Machine-learning estimates, not calculations

When vacancy-mediated B diffusion on the Cu sublattice in fcc Cu is calculated with ML-r²SCAN, the migration barrier is 0.97 eV.

We ran ML-HSE on Co_i migration in bixbyite In2O3 (q=0) and found that its migration barrier is 0.73 eV.

When vacancy-mediated As diffusion on the O sublattice in rock-salt MgO (q=+3) is calculated with ML-HSE, the migration barrier is 2.57 eV.

We ran estimated HSE on Mo migration by the interstitial mechanism in HfSiO4 (I41/amd) (zircon-type, charge +6) and found that its migration barrier is 1.45 eV.

We ran surrogate r²SCAN on Re_i migration in rutile TiO2 (q=+3) and found that its migration barrier is 1.97 eV.

We ran ML-estimated HSE on vacancy-mediated Zn diffusion on the Y sublattice in bixbyite Y2O3 (q=-3) and found that its migration barrier is 2.51 eV.

When Hf_i migration in 3C-SiC (q=+1) is calculated with ML-predicted r²SCAN, the migration barrier is 1.83 eV.

When Mg_i migration in monoclinic HfO2 (q=0) is calculated with ML-r²SCAN, the migration barrier is 2.33 eV.

We ran estimated r²SCAN on Pd_i migration in cuprite Cu2O (q=0) and found that its migration barrier is 0.69 eV.

When Zr migration by the interstitial mechanism in LaAlO3 (R-3c) (rhombohedral, charge +4) is calculated with surrogate r²SCAN, the migration barrier is 2.76 eV.

When H_i migration in zinc-blende ZnTe (q=-1) is calculated with ML-HSE, the migration barrier is 0.88 eV.

We ran ML-predicted r²SCAN on Hf_i migration in θ-Al2O3 (q=0) and found that its migration barrier is 1.35 eV.